Surrogate-model predictions

With ML-estimated r2SCAN+rVV10, we obtain for Pm-3n Cr3Si(100) on P4/nmm LaSF(001) (remark: this method failed a lab check: work of separation) a work of separation (WoS) of 1.5 J/m^2.
With ML-estimated r2SCAN+rVV10, we obtain for Pm-3m TmAu(110) on R-3m PdCoO2(01-15) a work of separation (WoS) of 3.6 J/m^2.
Calculations on 1T-PdTe$_2$(0001) deposited on cubic TmAu(100) with ML-estimated r2SCAN+rVV10 yield a work of separation (WoS) of 2.6 J/m^2.
With ML-estimated r2SCAN+rVV10, we obtain for tetragonal Cr$_5$B$_3$(112) deposited on α-Li$_3$N(11$\bar{2}$0) (remark: this method failed a lab check: work of separation) a work of separation (WoS) of 3.3 J/m^2.
Calculations on cubic PtSn$_2$(111) deposited on cubic Ir(100) with ML-estimated r2SCAN+rVV10 yield a work of separation (WoS) of 3 J/m^2.
Calculations on Fm-3m Fe3Si(111) on P63/mmc Mg(10-10) with ML-estimated r2SCAN+rVV10 yield a work of separation (WoS) of 2 J/m^2.
Calculations on cubic NiAl(110) deposited on cubic InSb(110) with ML-estimated r2SCAN+rVV10 (remark: this method failed a lab check: work of separation) yield a work of separation (WoS) of 1.3 J/m^2.
Calculations on hexagonal CuScO$_2$(11$\bar{2}$0) deposited on stannite Ag$_2$ZnSnS$_4$(001) with ML-estimated r2SCAN+rVV10 yield a work of separation (WoS) of 0.8 J/m^2.
Calculations on P4/nmm AgLaOS(001) on R-3 La4Ti3O12(0001) with ML-estimated r2SCAN+rVV10 yield a work of separation (WoS) of 1.1 J/m^2.
Calculations on P21/c Pd7Se2(10-1) on I4/mcm Ba3SiO5(001) with ML-estimated r2SCAN+rVV10 (remark: this method failed a lab check: work of separation) yield a work of separation (WoS) of 1 J/m^2.
Calculations on monoclinic V$_2$O$_5$(001) deposited on cubic HfO$_2$(111) with ML-estimated r2SCAN+rVV10 yield a work of separation (WoS) of 0.5 J/m^2.
With ML-estimated r2SCAN+rVV10, we obtain for cubic RbCl(110) deposited on perovskite NdScO$_3$(100) a work of separation (WoS) of 0.6 J/m^2.